Crystal, Symmetry, Method, Bulk modulus [GPa]
Pt2Ag2VAl4La5, No. 38, ML-r2SCAN meta-GGA, 71
SnZn2Sr2Ge, No. 187, ML-r2SCAN meta-GGA, 46.5